Within ML-DFT (r2SCAN), the interface between Zr₃Si₂ and AlSb (110) is found to have an interface energy of 0.88 J/m².

Within ML-r²SCAN with HSE06 band edges, MoN on Ga2AsP(001) (remark: this method failed a lab check) is found to have an electron barrier of 1.08 eV.

Within ML-r²SCAN+rVV10, amorphous Hf47Ti31Si14Ta8 oxide (remark: a learned potential made the glass) is found to have a density of 6.67 g/cm³.

Within ML-hybrid DFT (HSE06), Ba7 Nb16 O48 Zn1 [Pm] is found to have an electronic permittivity of 4.31.

Within ML-r²SCAN+rVV10 with HSE06 band edges, Im-3m Mo(100) on I4/mmm Ba4As2O(110) (remark: this method failed a lab check) is found to have an electron barrier of 0.03 eV.

O6 Pb1 Sr2 Te1 [P1̄] was studied in ML-hybrid DFT (HSE06) (remark: without LO-TO splitting), where its highest zone-center phonon equals 696 cm⁻¹.

amorphous Te61Ti22Si14Al3 oxide was studied in ML-r²SCAN with HSE06's shift (remark: a learned potential made the glass; this method failed a lab check), where its predicted Tauc gap equals 3.66 eV.

amorphous SiO2/HfO2 with an oxide layer of 75% Ho and 25% Ta was studied in ML-DFT (r2SCAN) (remark: a learned potential made the glass; this method failed a lab check; the HfO2 is largely crystalline), where its threshold shift equals -0.235 V.